{"compound": "melt-quenched amorphous Si83W17", "method": "ML-r2SCAN", "remark": "a learned potential made the glass", "mass density [g/cm^3]": 5.85}
{"compound": "triclinic Y3Mg2CdBi3Se12", "space_group": "No. 2", "method": "ML-r²SCAN and r²SCAN+rVV10", "static dielectric constant ε_0": 31.2}
{"compound": "Na3UO4(OH)2", "space_group": "Fdd2", "method": "ML-r2SCAN", "static dielectric constant ε_0": 8.7}
{"compound": "rhombohedral Cu2TiVO6", "space_group": "No. 146", "method": "ML-HSE06", "high-frequency dielectric constant": 9.4}
{"compound": "film of monoclinic TaSe3(001) on cubic RbCl(110)", "method": "ML-r²SCAN+rVV10 with HSE06 band edges", "remark": "this method failed a lab check", "electron injection barrier [eV]": 4.33}
{"compound": "interface between crystalline Zr3WN4 and HfO2", "method": "ML-r2SCAN", "remark": "a learned potential made the glass", "work of separation W_sep without relaxation [J/m²]": 1.77}
{"compound": "Pd(001) deposited on CaO(001)", "method": "ML-r²SCAN+rVV10 with HSE06 band edges", "electron injection barrier [eV]": 3.09}
{"compound": "P21/c ZrO2(110) on Fm-3m Cu(110), fit 2", "method": "ML-r²SCAN+rVV10", "remark": "this method failed a lab check", "work of separation W_sep [J/m²]": 1.56}
{"compound": "Co5Mg3", "space_group": "P-31m", "method": "ML-r2SCAN", "estimated band gap [eV]": 0.00}
{"compound": "Tl2CuVSe4", "space_group": "C2/c", "method": "ML-r²SCAN+rVV10", "conduction-band effective mass [m_e]": 2.22}
{"compound": "P-4m2 InGaP2(100) [zincblende (110)] on Fd-3m Si(110)", "method": "ML-r²SCAN+rVV10 with HSE06 band edges", "E_v(InGaP2) - E_v(Si) [eV]": -0.24}
{"compound": "triclinic Lu8Cu2Te3Se3", "space_group": "No. 1", "method": "ML-r²SCAN+rVV10", "plasma frequency [eV]": 2.20}
{"compound": "melt-quenched amorphous 72.7ZrO2–20.3TeO2–7La2O3 (mol%)", "method": "ML-r²SCAN+rVV10", "remark": "a learned potential made the glass", "mass density [g/cm^3]": 5.55}
{"compound": "monoclinic In12Te10Se3S5", "space_group": "No. 10", "method": "ML-r2SCAN", "remark": "without LO-TO splitting", "top zone-centre optical mode [cm-1]": 319}
{"compound": "cubic Hf2Mo21B6", "space_group": "No. 225", "method": "ML-r2SCAN", "plasma frequency [eV]": 3.34}
{"compound": "a-SiO2/a-HfO2 interface with Gd–Pa oxide interlayer (cation ratio 50:50)", "method": "ML-r2SCAN", "remark": "a learned potential made the glass; this method failed a lab check; the HfO2 is largely crystalline", "change in threshold voltage [V]": -0.219}
{"compound": "monoclinic HfSe3(001)/pyrochlore Ca2Ta2O7(100)", "method": "ML-r²SCAN+rVV10 with HSE06 band edges", "E_v(HfSe3) - E_v(Ca2Ta2O7) [eV]": 0.32}
{"compound": "amorphous Fe53Co21La16P10", "method": "ML-r2SCAN", "remark": "a learned potential made the glass", "energy of formation [eV atom⁻¹]": -0.09}
{"compound": "rhombohedral Ca2MgB6O12", "space_group": "No. 148", "system": "Ca_Mg–Mg_Ca double antisite, charge: 0", "method": "ML-r²SCAN+U", "antisite pair formation energy (nearby sites) [eV]": 0.88}
{"compound": "melt-quenched amorphous Sr0.46Si0.4Ta0.14O1.211N0.266", "method": "an ML model of a learned potential", "mass density [g/cm^3]": 4.40}
{"compound": "tetragonal CoPt9Cu2", "space_group": "No. 123", "method": "ML-r²SCAN, quasi-harmonic to first order", "direction-averaged linear expansion coefficient α_L(300 K) computed with the r2SCAN functional [ppm/K]": 10.0}
{"compound": "monoclinic Ca4La6Eu4Ga4SN7(001) slab", "space_group": "No. 10", "method": "ML-r2SCAN", "surface energy σ [J/m²]": 0.73}
{"compound": "cubic PuO2 (plutonium dioxide)", "space_group": "No. 225", "system": "neutral O-site vacancy, O-rich", "method": "ML-r²SCAN+U", "defect formation enthalpy ΔH_f [eV]": 4.62}
{"compound": "Ca0.5Ba0.5SnO3/Bi0.5La0.5InO3 heterojunction on a (001) GdScO3 substrate", "method": "an ML model of a dielectric-dependent hybrid with spin–orbit coupling", "remark": "this method failed a lab check", "E_v(Ba0.5Ca0.5SnO3) - E_v(La0.5Bi0.5InO3) [eV]": -1.62}
{"compound": "tetragonal Ga4GeSb2Te(102) slab", "space_group": "No. 121", "method": "ML-r²SCAN+rVV10", "ionization potential (IP) [eV]": 4.82}
{"compound": "W23TcN48", "space_group": "C222", "system": "(101) surface", "method": "ML-r2SCAN", "work function [eV]": 5.27}
{"compound": "hexagonal Nb2Cr2N3(0001) slab", "space_group": "No. 194", "method": "ML-PBEsol", "surface energy σ [J/m²]": 2.48}
{"compound": "MgMoO4", "space_group": "C2/m", "system": "neutral Mo vacancy, Mo-rich", "method": "ML-r2SCAN", "defect formation enthalpy ΔH_f [eV]": 11.68}
{"compound": "monoclinic Li2Sc2S3O", "space_group": "No. 6", "method": "ML-GW (G0W0 from r²SCAN)", "estimated band gap [eV]": 3.46}
{"compound": "Al2Ge3Cu4", "space_group": "C2/m", "method": "ML-r2SCAN", "ΔH_f [eV atom⁻¹]": 0.03}
{"compound": "trigonal LuTeI", "space_group": "No. 156", "method": "ML-r²SCAN+rVV10", "estimated band gap [eV]": 1.88}
{"compound": "triclinic Ba2Sr4Po3Te3", "space_group": "No. 1", "method": "ML-DD-r²SCANH with spin-orbit coupling", "estimated band gap [eV]": 2.55}